Crystal, Method, Remark, Effective work function [eV]
Ca₃Si/a-HfO₂ stack, ML-r²SCAN, a learned potential made the glass; this method failed a lab check, 3.22
"crystalline Hf₃MoC₄/a-ZrO₂ stack, with 4.5 O/nm² at the interface", ML-r²SCAN, a learned potential made the glass; this method failed a lab check, 3.63
"Co₃Si/a-HfO₂ stack, with 7 O/nm² at the interface", ML-r²SCAN, a learned potential made the glass; this method failed a lab check, 5.04
crystalline ScTaN₂/a-HfO₂ stack, ML-r²SCAN, a learned potential made the glass; this method failed a lab check, 3.55